ML estimates for materials that may not exist (not first-principles results).

| Formula | Theory | Remark | Work of separation [J/m²] |
|---|---|---|---|
| Al-terminated Nb2AlC(0001) (211 MAX type) covered by Sn(100) | ML-r2SCAN+rVV10 | this method failed a lab check | 1.87 |
| PbF2(110) (fluorite type) covered by Ta(110) | ML-r2SCAN+rVV10 | this method failed a lab check | 1.76 |
| LiGaO2(010) (β-NaFeO2 type) covered by Tl(0001) | ML-r2SCAN+rVV10 | this method failed a lab check | 0.63 |
| TiSi2(010) (C54 structure) covered by TiAl(101) | ML-r2SCAN+rVV10 | this method failed a lab check | 3.40 |
| Mo2N(101) (anti-anatase type) covered by CoAl(110) | ML-r2SCAN+rVV10 | this method failed a lab check | 3.49 |
| Sr(001) on O-ended PtCoO2(0001) (delafossite structure) | ML-r2SCAN+rVV10 | this method failed a lab check | 3.58 |
| InTaO4(010) (wolframite type) covered by Na(110) | ML-r2SCAN+rVV10 | this method failed a lab check | 1.29 |
| Cu3Au(111) on SrHfO3(001) (orthorhombic perovskite structure) | ML-r2SCAN+rVV10 | this method failed a lab check | 1.11 |
| MgCO3(10−14) (calcite type) covered by Pt(001) | ML-r2SCAN+rVV10 | this method failed a lab check | 0.61 |
| Ga(010) on Al2O3(01−12) (corundum structure) | ML-r2SCAN+rVV10 | this method failed a lab check | 0.86 |
| Fe(110) on YAlO3(010) (orthorhombic perovskite structure) | ML-r2SCAN+rVV10 | this method failed a lab check | 2.49 |
| ZnAl2O4(001) (spinel type) covered by CuAu(101) | ML-r2SCAN+rVV10 | this method failed a lab check | 0.84 |
| HfO2(210) (polar orthorhombic hafnia structure) covered by TiN(001) | ML-r2SCAN+rVV10 | this method failed a lab check | 1.27 |
| YTaO4(−111) (M′-fergusonite type) covered by Sn(100) | ML-r2SCAN+rVV10 | this method failed a lab check | 0.44 |
| Cu(111) on ReB2(10−10) (rhenium diboride structure) | ML-r2SCAN+rVV10 | this method failed a lab check | 3.90 |
| RuB2(210) (ruthenium diboride type) covered by Ir(001) | ML-r2SCAN+rVV10 | this method failed a lab check | 4.64 |